Approximate values from a learned model for real and hypothetical materials (not simulated directly):

Calculations on a (10-10) slab of trigonal CdThN2 (space group P3m1, #156) (from the bulk band edges) with ML-HSE06 hybrid DFT yield an ionization potential of 4.21 eV.
With ML-r2SCAN+U, we obtain for a (110) slab of orthorhombic PbSO3 (space group Pnma, #62) (from the bulk band edges) an ionization potential of 6.43 eV.
Calculations on the (001) surface of BaSrLu2O5 (space group C2/m) (from the bulk band edges) with ML-HSE06 hybrid DFT yield an ionization potential of 4.09 eV.
Calculations on the (010) surface of AlCrS3 (space group Pnma) (from the bulk band edges) with ML-r2SCAN+rVV10 yield an ionization potential of 6.73 eV.
Calculations on a (001) slab of tetragonal AgCd2GaS4 (space group I-42m, #121) (from the bulk band edges) with ML-HSE06 hybrid DFT yield an ionization potential of 6.02 eV.
With ML-HSE06 hybrid DFT, we obtain for a (110) slab of cubic Sr4GeP4 (space group P-43n, #218) (from the bulk band edges) an ionization potential of 3.31 eV.
With ML-HSE06 hybrid DFT, we obtain for the (21-1) surface of SiRuTe (space group P21/c) (from the bulk band edges) an ionization potential of 5.16 eV.
Calculations on a (210) slab of cubic KCdF3 (space group Pm-3m, #221) (from the bulk band edges) with ML-r2SCAN meta-GGA yield an ionization potential of 6.24 eV.
With ML-r2SCAN meta-GGA, we obtain for the (100) surface of ScGaO3 (space group Pnma) (from the bulk band edges) an ionization potential of 7.18 eV.
With ML-r2SCAN+rVV10, we obtain for a (001) slab of orthorhombic CaY2Te4 (space group Cmcm, #63) (from the bulk band edges) an ionization potential of 5.43 eV.
With ML-r2SCAN meta-GGA, we obtain for a (012) slab of monoclinic CaNiSi4O10 (space group P2, #3) (from the bulk band edges) an ionization potential of 7.12 eV.
With ML-HSE06 hybrid DFT, we obtain for a (100) slab of triclinic Fe5Ti3O12 (space group P1, #1) (from the bulk band edges) an ionization potential of 5.19 eV.
With ML-r2SCAN meta-GGA, we obtain for a (100) slab of cubic CoBiS (space group P213, #198) (from the bulk band edges) an ionization potential of 4.73 eV.
Calculations on the (010) surface of Rh2GeO4F2 (space group Pnma) (from the bulk band edges) with ML-HSE06 hybrid DFT yield an ionization potential of 8.48 eV.
Calculations on the (100) surface of CuAl3O6 (space group P21/c) (from the bulk band edges) with ML-HSE06 hybrid DFT yield an ionization potential of 8.64 eV.
With ML-HSE06 hybrid DFT, we obtain for a (001) slab of monoclinic MgNb2O6 (space group C2/m, #12) (from the bulk band edges) an ionization potential of 7.70 eV.